Machine-learning estimates, not calculations

Formula  Symmetry  System  Functional  Result
crystalline InGaZnO4, with Ga and Zn ordered in rows  -  Be_Zn-Ge_In complex  ML-HSE06  binding energy of the complex formed via Be_Zn(0) + Ge_In(+1) → Be_Zn–Ge_In(+1) -0.01 eV
zircon-type ZrSiO4  -  single Te atom replacing O as a nearest neighbour of an interstitial N atom  surrogate HSE06  binding energy for Te_O(+2) + N_i(+3) → Te_O–N_i(+5) -0.65 eV
β-Ga2O3  -  complex of Mo at a site normally held by Ga and the Li_i defect at nearest-neighbour separation  estimated HSE06  binding energy of the complex formed via Mo_Ga(+1) + Li_i(+1) → Mo_Ga–Li_i(+2) -0.35 eV
zinc-blende GaAs  F-43m  extra Cu atom between lattice sites in the first coordination shell of substitutional Re on the Ga site  ML-HSE06  binding energy for E_F pinned at mid-gap 0.4 eV
w-AlN  -  V_N vacancy beside a La_Al substitution  estimated HSE06  binding energy (positive if they attract) (La_Al(0) + v_N(+2) → La_Al–v_N(+2)) 1.95 eV
baddeleyite-type HfO2  -  nearest-neighbor pair of Ca on the Hf site and an As_O substitution  ML-estimated HSE06  fixed-charge binding energy (q = -3) -0.41 eV
wurtzite GaN  -  O at an interstitial site as a nearest neighbour of B at a site normally held by Ga  ML-HSE06  fixed-charge binding energy for B_Ga(+1) + O_i(+1) → B_Ga–O_i(+2) 1.29 eV
corundum (Al2O3)  -  As_Al-Hf_Al pair  ML-predicted HSE06  equilibrium binding energy at mid-gap 0.6 eV